# ML estimates for real and hypothetical materials (not calculations)

ML-r2SCAN+rVV10 run on monoclinic Sc6Sn2SeAg3 [C2/m, no. 12] finished: estimated bandgap = 0.00 eV
ML-r2SCAN with HSE06 band edges run on rhombohedral BaAl2O7B2 [R32, no. 155], Si dopant on an Al site (Si_Al) (remark: further charges may be stable) finished: trap level Et − Ev (0/1+) = 5.11 eV
ML-r2SCAN run on monoclinic AgY5S4 [C2/m, no. 12] finished: incompressibility = 86 GPa
ML-r2SCAN run on NaSr2TcH6 [Fm-3m] finished: incompressibility = 53 GPa
ML-r2SCAN run on orthorhombic Mo2AlTaHf2C3 [Cmc21, no. 36], (010) slab finished: work function Φ = 3.94 eV
ML-r2SCAN run on tetragonal Co2Fe4LaK [I4/mmm, no. 139] finished: plasma energy ħω_p = 3.06 eV
ML-r2SCAN+rVV10 with HSE06 band edges run on P63mc AlN(10-10) on Fm-3m CdF2(111) finished: valence-band edge of AlN above that of CdF2 = 2.84 eV
ML-r2SCAN with HSE06 band edges run on monoclinic iron tetraphosphide (FeP4) [P21/c, no. 14], O dopant on a P site (O_P) (remark: further charges may be stable) finished: trap level Et − Ev (0/1+) = 1.19 eV
ML-r2SCAN+rVV10 with HSE06 band edges run on orthorhombic AuSn4(010)/cubic Gd2O3(110) interface (remark: this method failed a lab check; 4f levels left out) finished: n-type Schottky barrier height = 1.86 eV
ML-r2SCAN run on rhombohedral Au18Pd3Ag8Cu13 [R-3m, no. 166], (10-17) slab finished: work function Φ = 4.83 eV
ML-r2SCAN run on rhombohedral GaKTe2 [R-3m, no. 166], (10-14) slab finished: ionization potential = 4.60 eV
ML-HSE06 run on monoclinic SnSrGeO5 [C2/c, no. 15] finished: static dielectric constant = 11.7
ML-r2SCAN+rVV10 run on amorphous SnO2-WO3 (molar ratio 65:35) (remark: a learned potential made the glass) finished: elastic modulus = 84 GPa
ML-r2SCAN+rVV10 run on orthorhombic K2PtS2(011)/half-Heusler DyNiSb(110) (remark: this method failed a lab check) finished: interfacial work of separation = 0.79 J/m^2
ML-r2SCAN run on orthorhombic BeMgGeB5 [Cmce, no. 64] finished: incompressibility = 154 GPa
ML-r2SCAN+rVV10 run on SnO2-terminated BaSnO3(001) covered by Rh(111) (remark: this method failed a lab check) finished: interfacial work of separation = 2.01 J/m^2